These calculated values have been blurred a little, so none is exact.

The table lists the approximate r2SCAN segregation energy (from the interior of Si) for substitutional Pb on Ge or Si sites at the Si0.5Ge0.5/Si(110) interface (1.19·10¹⁴ at./cm²) (remark: the alloy is an ordered stand-in) as about -0.06 eV.
The value we adopt for the approximate r2SCAN segregation energy (from the interior of In0.5Ga0.5As) of Cu_i at the In0.5Ga0.5As/InP(001) heterointerface (1.43·10¹⁴ at./cm²) is 0.02 eV.
The entry for Sc substituting for Al or Ga at the AlN/GaN(0001) interface (2.85·10¹⁴ at./cm²) records the approximate r2SCAN segregation energy (from the interior of GaN) as -0.07 eV.
Evaluating the segregation energy (from the interior of GaP) for Na as an interstitial at the interface of GaP on Si(001) (0.84×10¹⁴ per cm²) with approximate r2SCAN gives about -0.05 eV.
The predicted segregation energy (from the interior of GaAs) for H as an interstitial at the interface of GaAs on Ge(001) (1.55×10¹⁴ per cm²) (remark: another sort of site lies lower), using approximate r2SCAN, is -0.38 eV.
